# Values estimated by a neural network for materials that may not exist

When bilayer MgIn2Se4 is calculated with ML-r²SCAN+rVV10 (remark: this method failed a lab check), the work of separation is 0.26 J/m2.
We ran ML-r²SCAN+rVV10 on bilayer Pd2In2S5 (remark: this method failed a lab check) and found that its work of separation is 0.43 J/m2.
When bilayer KF(H2O)2 is calculated with ML-r²SCAN+rVV10 (remark: this method failed a lab check), the work of separation is 0.56 J/m2.
When bilayer WCu2Se4 is calculated with ML-r²SCAN+rVV10 (remark: this method failed a lab check), the work of separation is 0.31 J/m2.
When bilayer NbPdS5 is calculated with ML-r²SCAN+rVV10 (remark: this method failed a lab check), the work of separation is 0.35 J/m2.
When bilayer Ta3Br8 is calculated with ML-r²SCAN+rVV10 (remark: this method failed a lab check), the work of separation is 0.24 J/m2.
When bilayer RuCl3F is calculated with ML-r²SCAN+rVV10 (remark: this method failed a lab check), the work of separation is 0.22 J/m2.
We ran ML-r²SCAN+rVV10 on bilayer HfTe2 (remark: this method failed a lab check) and found that its work of separation is 0.31 J/m2.